Output of a DFT surrogate for possibly hypothetical materials (not first-principles results)

Sr3Sc2Nb9 [I-4m2, No. 119] by ML-r²SCAN -> imaginary part of the interband dielectric function at 0.75 eV 55